* Ca4GeP4 (#137): ML-r2SCAN static ε_r 16.1